Estimates, from a fitted model

# ML-estimated shear modulus [GPa]; ML-estimated melting point T_m [kelvin]
LiZnF<sub>3</sub> = 39 1000
Fe1.928In0.482Al0.35O4 = 71 1700
Al<sub>0.13</sub>Ga<sub>0.87</sub>N = 110 2200
Hf<sub>0.89</sub>Mo<sub>1.11</sub>P = 120 2500
TiBMo = 160 2400
Sr2LuTa3H4O13 = 50 1500
MoC = 240 2900
InScP<sub>2</sub> = 29 1500